1. P-3m1 PtSe2(0001) on Pnma Ru2Si(001): ML-r2SCAN+rVV10 (remark: this method failed a lab check) work of separation (WoS) 1.43 J/m2
2. Pm-3m FeCo(110) on P-3m1 PtSe2(0001): ML-r2SCAN+rVV10 (remark: this method failed a lab check) work of separation (WoS) 1.61 J/m2
3. InSb (110) on top of Zn2SnO4 (010) [spinel (110)], lattice match 3: ML-r2SCAN+rVV10 (remark: this method failed a lab check) work of separation (WoS) 1.37 J/m2
4. P-3m1 Sc2C(01-11) on P-4m2 Ga2AsP(100) [zincblende (110)]: ML-r2SCAN+rVV10 (remark: this method failed a lab check) work of separation (WoS) 1.91 J/m2
5. Ta2C (01-11) on top of TmN (100): ML-r2SCAN+rVV10 (remark: this method failed a lab check) work of separation (WoS) 1.95 J/m2
6. Fm-3m LaS(100) on Pbcn Mo2C(010): ML-r2SCAN+rVV10 (remark: this method failed a lab check) work of separation (WoS) 2.45 J/m2
7. LiRhO2 (0001) on top of Co2FeAl (110): ML-r2SCAN+rVV10 (remark: this method failed a lab check) work of separation (WoS) 0.97 J/m2
8. R-3m Bi3Se4(0001) on P3221 CaIr2P2(0001): ML-r2SCAN+rVV10 (remark: this method failed a lab check) work of separation (WoS) 1.27 J/m2
9. YGe (010) on top of Ti2GaC (0001): ML-r2SCAN+rVV10 (remark: this method failed a lab check) work of separation (WoS) 2.77 J/m2
10. BaZnF4 (010) on top of K2S3 (110): ML-r2SCAN+rVV10 (remark: this method failed a lab check) work of separation (WoS) 0.37 J/m2
11. XeIF7 (001) on top of TaON (100): ML-r2SCAN+rVV10 (remark: this method failed a lab check) work of separation (WoS) 0.42 J/m2
12. NaF (100) on top of Cu2HgGeS4 (110): ML-r2SCAN+rVV10 (remark: this method failed a lab check) work of separation (WoS) 0.26 J/m2
13. V2GaC (0001) on top of LaFeO3 (100): ML-r2SCAN+rVV10 (remark: this method failed a lab check) work of separation (WoS) 3.03 J/m2
14. LaCuO2 (01-12) on top of Ti5Te4 (110): ML-r2SCAN+rVV10 (remark: this method failed a lab check) work of separation (WoS) 0.82 J/m2
15. RhSi (111) on top of CaTiO3 (010): ML-r2SCAN+rVV10 (remark: this method failed a lab check) work of separation (WoS) 1.73 J/m2
16. cubic GeTe (100) on top of RbLuSe2 (0001): ML-r2SCAN+rVV10 (remark: this method failed a lab check) work of separation (WoS) 0.31 J/m2
17. P-6m2 WC(10-11) on Pm-3m Ca3BiN(110): ML-r2SCAN+rVV10 (remark: this method failed a lab check) work of separation (WoS) 1.76 J/m2
18. Ir (100) on top of BaGeF6 (10-10): ML-r2SCAN+rVV10 (remark: this method failed a lab check) work of separation (WoS) 0.39 J/m2
19. TiC (100) on top of CaSc2O4 (101): ML-r2SCAN+rVV10 (remark: this method failed a lab check) work of separation (WoS) 1.21 J/m2
20. Pm-3m Sc3InN(100) on P-4m2 AlInP2(100) [zincblende (110)]: ML-r2SCAN+rVV10 (remark: this method failed a lab check) work of separation (WoS) 1.90 J/m2
21. GaP (110) on top of LiCl (100): ML-r2SCAN+rVV10 (remark: this method failed a lab check) work of separation (WoS) 0.24 J/m2
22. Zn3P2 (100) on top of Ba2ZnN2 (110): ML-r2SCAN+rVV10 (remark: this method failed a lab check) work of separation (WoS) 1.20 J/m2
23. Pt2Te3 (0001) on top of Cu3TaS4 (100): ML-r2SCAN+rVV10 (remark: this method failed a lab check) work of separation (WoS) 0.58 J/m2
24. Ag2BaSnSe4 (100) on top of ZnWO4 (111): ML-r2SCAN+rVV10 (remark: this method failed a lab check) work of separation (WoS) 0.56 J/m2